Output of a DFT surrogate (not first-principles results).

Task: estimate the ML-r2SCAN+rVV10 result for C6H14ScGd2O6 in C2/m, no. 12.
Answer: hole mass 6.8 m_e

Q: What does ML-r2SCAN with HSE06 band edges give for the Cu2Sb/ZnO (10-10) interface (remark: this method failed a lab check)?
A: The electron barrier is 0.08 eV.